{"formula": "Ba5IrRh4", "sg": "P4/mmm", "xc": "ML-r²SCAN", "interband ε2 (3 eV)": 10}